Surrogate-model predictions

Crystal & Symmetry & System & Theory & Remark & Result \\
\hline
diamond cubic Si & Fd-3m & As on Si's site next to interstitial Co & ML-predicted HSE06 & shallow levels aren't counted & trap level E$_t$ − E$_v$ (0/+) 0.85 eV \\
α-Al$_2$O$_3$ & - & complex of F substituting for O and the K interstitial & ML-estimated HSE06 & shallow levels aren't counted & trap level E$_t$ − E$_v$ (2−/0) 7.75 eV \\
quartz (SiO$_2$) & P3$_2$21 & complex of Ca substituting for Si and P substituting for Si & ML-HSE06 & shallow levels aren't counted & trap level E$_t$ − E$_v$ (+/2+) 0.51 eV \\
4H-SiC & P6$_3$mc & complex of Al substituting for Si and Y substituting for Si & ML-estimated HSE06 & shallow levels aren't counted & trap level E$_t$ − E$_v$ (2−/−) 1.38 eV \\
zinc blende ZnS & F-43m & complex of a S vacancy and the Mn interstitial & estimated HSE06 & shallow levels aren't counted & trap level E$_t$ − E$_v$ (2+/3+) 0.73 eV \\
rutile TiO$_2$ & P4$_2$/mnm & complex of Al substituting for Ti and Fe substituting for Ti & ML-estimated HSE06 & shallow levels aren't counted & trap level E$_t$ − E$_v$ (2−/−) 1.03 eV \\
AlN & - & complex of Ti substituting for Al and the Fe interstitial & ML-HSE06 & shallow levels aren't counted & trap level E$_t$ − E$_v$ (0/+) 3.47 eV \\
wurtzite BeO & P63mc & interstitial F next to interstitial N & estimated HSE06 & shallow levels aren't counted & trap level E$_t$ − E$_v$ (6−/4−) 9.35 eV \\
zinc blende SiGe & - & complex of As substituting for Ge and Pd substituting for Si, ordered arrangement of the alloy atoms & ML-estimated HSE06 & shallow levels aren't counted & trap level E$_t$ − E$_v$ (−/0) 0.67 eV \\
2H-MoS$_2$ & P6$_3$/mmc & complex of Cl substituting for S and the Cr interstitial & ML-estimated HSE06 & shallow levels aren't counted & trap level E$_t$ − E$_v$ (0/+) 1.23 eV \\
beta-Si$_3$N$_4$ & - & complex of Br substituting for N and Ta substituting for Si & ML-predicted HSE06 & shallow levels aren't counted & trap level E$_t$ − E$_v$ (3−/2−) 5.55 eV \\
cubic In$_2$O$_3$ & - & complex of Ca substituting for In and Se substituting for O & ML-HSE06 & shallow levels aren't counted & trap level E$_t$ − E$_v$ (3+/5+) 0.93 eV \\
monoclinic HfO$_2$ & P2$_1$/c & complex of Br substituting for O and the Cu interstitial & ML-predicted HSE06 & shallow levels aren't counted & trap level E$_t$ − E$_v$ (3+/4+) 0.44 eV \\
C & Fd-3m & Al on C's site next to interstitial Co & ML-estimated HSE06 & shallow levels aren't counted & trap level E$_t$ − E$_v$ (−/0) 5.04 eV \\
cubic Y$_2$O$_3$ & - & complex of Li substituting for Y and N substituting for O & estimated HSE06 & shallow levels aren't counted & trap level E$_t$ − E$_v$ (+/2+) 1.9 eV \\
baddeleyite (ZrO$_2$) & - & complex of Be substituting for Zr and Li substituting for Zr & ML-estimated HSE06 & shallow levels aren't counted & trap level E$_t$ − E$_v$ (3−/2−) 1.83 eV \\
GaN & - & complex of As substituting for N and K substituting for Ga & surrogate HSE06 & shallow levels aren't counted & trap level E$_t$ − E$_v$ (2+/3+) 0.03 eV \\
zircon (ZrSiO$_4$) & - & complex of C substituting for O and the vanadium interstitial & ML-HSE06 & shallow levels aren't counted & trap level E$_t$ − E$_v$ (3+/5+) 1.62 eV \\
β-Ga2O3 & C2/m & Fe on Ga's site next to Y on Ga's site & surrogate HSE06 & shallow levels aren't counted & trap level E$_t$ − E$_v$ (0/+) 0.78 eV \\
rhombohedral LaAlO3 & R-3c & Lu on Al's site next to W on La's site & surrogate HSE06 & shallow levels aren't counted & trap level E$_t$ − E$_v$ (+/2+) 3.02 eV \\
ZnTe & - & complex of Mn substituting for Zn and the H interstitial & ML-estimated HSE06 & shallow levels aren't counted & trap level E$_t$ − E$_v$ (0/+) 0.83 eV \\
wurtzite ZnO & P63mc & vacancy of O next to interstitial Cr & surrogate HSE06 & shallow levels aren't counted & trap level E$_t$ − E$_v$ (3+/4+) 0.35 eV \\
HfZrO$_4$ & Pc & complex of Ta substituting for Hf and W substituting for Hf, ordered arrangement of the alloy atoms & surrogate HSE06 & shallow levels aren't counted & trap level E$_t$ − E$_v$ (4−/3−) 5.36 eV \\
c-BAs & - & complex of Ni substituting for B and Ni substituting for B & ML-HSE06 & shallow levels aren't counted & trap level E$_t$ − E$_v$ (2−/−) 1.26 eV \\
InGaZnO$_4$ & P2/m & complex of Y substituting for Zn and the Fe interstitial, ordered arrangement of the alloy atoms & ML-estimated HSE06 & shallow levels aren't counted & trap level E$_t$ − E$_v$ (+/2+) 2.37 eV \\
sinoite (Si$_2$N$_2$O) & - & complex of Mn substituting for Si and the F interstitial & ML-HSE06 & shallow levels aren't counted & trap level E$_t$ − E$_v$ (3−/2−) 4.95 eV \\
AlAs & - & complex of an As-on-Al antisite defect and Sr substituting for Al & ML-HSE06 & shallow levels aren't counted & trap level E$_t$ − E$_v$ (0/+) 1.1 eV \\
zinc-blende GaSb & F-43m & S on Sb's site next to W on Ga's site & surrogate HSE06 & shallow levels aren't counted & trap level E$_t$ − E$_v$ (+/2+) 0.24 eV \\
2H-WS2 & P63/mmc & Mo on W's site next to Re on W's site & ML-predicted HSE06 & shallow levels aren't counted & trap level E$_t$ − E$_v$ (−/0) 1.51 eV \\
2H-WSe$_2$ & - & complex of Zn substituting for W and Zn substituting for W & ML-estimated HSE06 & shallow levels aren't counted & trap level E$_t$ − E$_v$ (2−/−) 0.73 eV \\
zinc blende BN & - & complex of Hf substituting for B and Na substituting for B & ML-HSE06 & shallow levels aren't counted & trap level E$_t$ − E$_v$ (0/+) 1.19 eV \\